# Estimates from a network trained on simulations (not simulated directly)

[ML-r2SCAN] CoPt in I41/amd, (112) surface: work function Φ = 5.06 eV
[ML-r2SCAN+rVV10] bilayer MnReSe4 (remark: this method failed a lab check): ideal work of separation = 0.341 J/m²
[ML-r2SCAN] amorphous P2O5–SiO2–WO3 (29.9 mol% P2O5, 58.4 mol% SiO2, 11.7 mol% WO3) (remark: a learned potential made the glass): low-frequency dielectric constant = 5.03
[ML-HSE06 + SOC] In0.625Ga0.375As–Hg0.0625Cd0.9375Se heterointerface (substrate: ZnTe(001)) (remark: this method failed a lab check): band offset VBM(In0.625Ga0.375As) − VBM(Hg0.0625Cd0.9375Se) = 0.79 eV
[ML-r2SCAN with HSE06 band edges] SrSiF6 in R-3m, P on Si's site, in the growth that favours it most (remark: further charges may be stable): defect formation energy at mid-gap = 0.50 eV
[ML-r2SCAN] HfZrOs4Si2 in C222: static dielectric constant κ = 47.5
[ML-r2SCAN] Hf2FeNiIr2Pd2 in P-4m2: predicted E_gap = 0.00 eV
[ML-r2SCAN+rVV10 with HSE06 band edges] 1L Bi2Se3 contacted by TaN(110) (remark: this method failed a lab check): Schottky barrier to the conduction band = -0.52 eV
[ML-DD-RSH-CAM] Au3ScO6 in P-1, point defect H_i (remark: further charges may be stable): (+/0) donor level above the valence band = 2.18 eV
[ML-r2SCAN+rVV10] Pb2BiVO6 in P21/c, (001) surface: E_vac − E_VBM = 5.63 eV
[ML-r2SCAN] Sm contact to AlGaAs2(001): γ_int = -3.07 J/m²
[ML-r2SCAN] Y8Ni7Ag8Pt in Pm: shear modulus of elasticity = 30.3 GPa
[ML-r2SCANh] IrSiBi in P2_1/c: predicted E_gap = 0.00 eV
[ML-r2SCAN+rVV10] CsYMgTe3 in C2/m: mh* = 0.77 m0
[ML-r2SCAN] Ta6RuRh in I4/mmm: electrical resistivity at 300 K = 15.7 μΩ·cm
[ML-r2SCAN+rVV10] Ba7SbSe5 in Cmcm: E_f = -2.04 eV per atom
[ML-r2SCAN] Gd6TiSn3C2O21 in P-1: E_f = -2.80 eV per atom
[ML-HSE06] ThSeSCl6 in Cm: predicted E_gap = 3.83 eV
[ML-HSE06 + SOC] GaP/In0.25Al0.75As0.5625P0.4375 on GaAs(001) (remark: this method failed a lab check): band offset CBM(In0.25Al0.75As0.5625P0.4375) − CBM(GaP) = 0.09 eV
[ML-r2SCAN and r2SCAN+rVV10] YAl2SbTe4O2 in Pc: clamped-ion dielectric permittivity ε(∞) = 8.9
[ML-r2SCAN+rVV10 with HSE06 band edges] 1L SnS2 contacted by Ti(0001) (remark: this method failed a lab check): Schottky barrier to the conduction band = 1.11 eV
[ML-HSE06] barium silicide in Pnma, (001) slab, from the bulk band edges: E_vac − E_VBM = 3.21 eV
[ML-HSE06 + SOC] In0.25Al0.75N–Mg0.3125Zn0.6875O heterointerface (substrate: In0.125Ga0.875N(0001)) (remark: this method failed a lab check): band offset VBM(In0.25Al0.75N) − VBM(Mg0.3125Zn0.6875O) = 0.00 eV
[ML-r2SCAN on a learned potential's paths] RuCuAl2 in Cmme, V_Cu migration, path: the easiest: diffusion energy barrier = 1.22 eV